Output of a DFT surrogate for real and hypothetical materials (not first-principles results).

crystal & space group & theory & remark & result \\
\hline
trigonal HoAs & P-3, trigonal & ML-r²SCAN & - & bulk modulus B 82 GPa \\
ZrMo2/GaSb(001) Schottky contact & - & ML-r²SCAN & - & areal energy density of the interface 0.35 J/m2 \\
Pr2Er3S6 & C2/m & ML-r²SCAN & - & bulk resistivity at room temperature 25.6 μΩ-cm \\
orthorhombic NiB(010)/rhombohedral Bi2Te3(0001) contact & - & ML-r2SCAN+rVV10 with HSE06 band edges & this method failed a lab check & n-type SBH -0.68 eV \\